Estimates, from a fitted model

Each compound, then its ML-estimated band-gap energy [electron-volts]
Zn₀.₀₄Ni₀.₉₆O 3.84
Pb₀.₉₂Ba₀.₀₈Se 0.36
La₃CuSn₀.₉₄Si₀.₀₆S₇ (P6₃, no. 173) 2.34
Ca₃Sn₂.₀₃Bi₀.₉₇Se₈ 1.19
Hf₀.₁₃Zr₀.₈₇SiO₄ 7.01
Ga₀.₆₂CuSb₀.₃₈Se₂ 1.29
Al₀.₇₃In₀.₂₇P 2.40
Gd3TeCl3O6 3.75
SrLa2Zn0.92Co0.08O5 3.70
CuLaPbS₀.₈₈Se₂.₁₂ 1.44
Be₂.₉₆Mg₀.₀₄Sb₂ 0.72
SnS0.66Se0.34 1.02
Sn₂SbSe₀.₁S₁.₉I₃ 1.60
Ce₄Ge₃O₆S₆ 2.70
Ge₀.₀₄Sn₀.₉₆S 1.14
I₃NiRb 1.48
In₁.₆₇Cr₀.₀₅As₀.₂₆S₃ 2.05
Ag₅BiS₄ 1.12
InSi2AgGeSe8 2.01
InLi₃P₂ 1.84
AlInTe₄Tl₂ 1.05
BiFMgO₂ 3.54
RbAg5Te3 0.61
Ag₆CrGeS₈ 1.14